Rough figures, taken from calculations and perturbed at random

Crystal & Symmetry & System & Functional & Result \\
\hline
monoclinic hafnium oxide & P2$_{1}$/c & (Ti$_\text{Hf}$ + Li$_\text{i}$) complex & approximate HSE06 hybrid DFT & association energy for neutral defects (positive if bound) 2.38 eV \\
4H-SiC & P63mc & C on Si's site next to Sc on Si's site & approximate HSE06 hybrid DFT & association energy for C$_\text{Si}^{0}$ + Sc$_\text{Si}^{0}$ + h⁺ -> (C$_\text{Si}$–Sc$_\text{Si}$)$^{1+}$ (positive if bound) 0.76 eV \\
monoclinic ZrO2 & P21/c & vacancy of O next to a vacancy of O & approximate HSE06 hybrid DFT & association energy for V$_\text{O}^{2+}$ + V$_\text{O}^{2+}$ -> (V$_\text{O}$–V$_\text{O}$)$^{4+}$ (positive if bound) -0.83 eV \\
wurtzite gallium nitride & - & (C$_\text{Ga}$ + Mg$_\text{Ga}$) complex & approximate HSE06 hybrid DFT & association energy for C$_\text{Ga}^{2+}$ + Mg$_\text{Ga}^{1-}$ -> (C$_\text{Ga}$–Mg$_\text{Ga}$)$^{1+}$ (positive if bound) 1.28 eV \\
diamond cubic silicon & - & (Pt$_\text{Si}$ + Sn$_\text{Si}$) complex & approximate HSE06 hybrid DFT & association energy for Pt$_\text{Si}^{1-}$ + Sn$_\text{Si}^{0}$ -> (Pt$_\text{Si}$–Sn$_\text{Si}$)$^{1-}$ (positive if bound) -0.32 eV \\